Machine-learning estimates, not calculations

We ran ML-HSE06 on Te substituting for Si paired with a Co interstitial in diamond cubic Si (space group Fd-3m) and found that its neutral complex dissociation energy is 0.45 eV. We ran estimated HSE06 on one P atom in place of a host O atom in the first coordination shell of the H_i defect in HfO2 (space group Pca21) and found that its complex binding energy with E_F at the host's own trapped hole's level is -1.03 eV.